Q: What does ML-HSE06 give for SnMgO [P4/mmm, tetragonal]?
A: The predicted energy gap is 0.0 eV.